Estimates, from a fitted model

ML-estimated electronic dielectric constant
Na2Ag8Bi4SeO14 = 5.2
Eu(GaP2)3 [C2] = 11.1
K3LiFe3Br10 (potassium lithium iron bromide) = 3.22
Sc2ZnCr3Te3Se16 = 10.2
YMg3Sb3 (yttrium magnesium antimonide) = 11.1
AgClF4 = 2.63
LuSbO4 = 3.82
Ge2Bi2Te4Se = 32.5
RbCoF4 (rubidium cobalt fluoride) = 2.33
Sr6TeH6O5 = 3.87
Fe0.88Cu0.12Cr2S4 (iron copper chromium sulfide) = 11.9
Pb1.83Mg0.28Nb1.72O6.39 (lead magnesium niobium oxide) = 5.7
Ge5Te3O14 = 3.74
Cr2Co3Ge3O12 = 4.09
Hf2AgTe4BrCl24 = 3.84
IF [P63/mmc] = 4.46
Ta2FeS5 (tantalum iron sulfide) = 17.6
LiNiF3 = 2.18
Rb4Na2TeO6 = 2.78
ZnTi(PS3)2 = 7.0
MgTa2Pb3O9 (magnesium tantalum lead oxide) = 5.6
Ca2CuBr1.88Cl0.12O2 = 4.32
Cs3K2SeBr9 = 3.37
NbFe3O7 (niobium iron oxide) = 5.6